Estimated by a model fitted to DFT

compound	theory	remark	work of separation W_sep [J m-2]
rhombohedral MoS2(0001)/B6As(01-12) stack	surrogate r²SCAN+rVV10	-	1.11
NdHg(110)/ZrC(100) stack	surrogate r²SCAN+rVV10	-	1.88
Pm-3m Na3OCl(110) on Cmcm BaZnOS(110)	surrogate r²SCAN+rVV10	-	1.18
NdOBr(001)/Sr2TiO4(001) stack	surrogate r²SCAN+rVV10	-	0.34
YGe(001)/Pb2ZrTiO6(110) [perovskite (100)] stack	surrogate r²SCAN+rVV10	this method failed a lab check: work of separation	1.92
Tl(0001) bonded to InTaO4(010) (wolframite type)	surrogate r²SCAN+rVV10	this method failed a lab check: a work of adhesion's change between two substrates	0.71
F-43m ScPtSb(110) on R-3c LaAlO3(10-14)	surrogate r²SCAN+rVV10	-	1.26
HfW2(100)/SrO(100) stack	surrogate r²SCAN+rVV10	this method failed a lab check: work of separation	1.91
Ti(10-11)/Ti5Si3(10-10) stack	surrogate r²SCAN+rVV10	-	4.16
ThSe(100)/BaHfN2(001) stack	surrogate r²SCAN+rVV10	this method failed a lab check: work of separation	1.21
NiSb(10-11)/ZrGe2(021) stack	surrogate r²SCAN+rVV10	-	2.13
rhombohedral CuAlO2(01-12)/Ge3N4(10-10) stack	surrogate r²SCAN+rVV10	-	1.39
Ir(111)/Li2Se(111) stack	surrogate r²SCAN+rVV10	this method failed a lab check: work of separation	1.04
CuMnAs(100)/ScGe(010) stack	surrogate r²SCAN+rVV10	-	1.93
I-42m Cu2HgGeS4(001) on Fm-3m CaO(100)	surrogate r²SCAN+rVV10	-	0.74
ThTe(111)/LaMg2(111) stack	surrogate r²SCAN+rVV10	-	1.71
CoGa(110)/Ge(110) stack	surrogate r²SCAN+rVV10	this method failed a lab check: work of separation	2.19
Nb3B2(111)/LiAlSi(110) stack	surrogate r²SCAN+rVV10	this method failed a lab check: work of separation	2.84
PtIn2(110)/Ag3Sn(001) stack	surrogate r²SCAN+rVV10	-	1.59
Ca3SiO(100)/K2PdCl6(110) stack	surrogate r²SCAN+rVV10	-	2.07
HoHg(100)/Li2Te(110) stack	surrogate r²SCAN+rVV10	this method failed a lab check: work of separation	1.02
NbAs(001)/Ca2Sn(100) stack	surrogate r²SCAN+rVV10	this method failed a lab check: work of separation	1.91
YSb(100)/CaS(100) stack	surrogate r²SCAN+rVV10	this method failed a lab check: work of separation	0.4
Cr(110) on Mo-ended Mo3Si(110) (A15 structure)	surrogate r²SCAN+rVV10	this method has passed no lab check, and failed one on pairs that react	4.49
P42/mnm Ti2N(110) on P-6m2 WC(10-10)	surrogate r²SCAN+rVV10	-	5.04
Fm-3m ThGe(100) on F-43m AlSb(100)	surrogate r²SCAN+rVV10	this method failed a lab check: work of separation	1.46
P63/mmc Hf(0001) on P63mc ZnO(0001)A	surrogate r²SCAN+rVV10	this method failed a lab check: work of separation	5.4
Pm-3m NdHg(100) on Cmc21 Ge2ON2(110)	surrogate r²SCAN+rVV10	this method failed a lab check: work of separation	3.32
I4/mmm Ba4Sb2O(101) on R-3c IrF3(01-12)	surrogate r²SCAN+rVV10	-	1.89
Tl(0001) bonded to Ga2O3(11−20) (corundum structure)	surrogate r²SCAN+rVV10	this method failed a lab check: a work of adhesion's change between two substrates	0.67
Al(100)/V2AlC(0001) stack	surrogate r²SCAN+rVV10	-	4.17
Cu(110)/Ti2AlN(0001) stack	surrogate r²SCAN+rVV10	-	4.21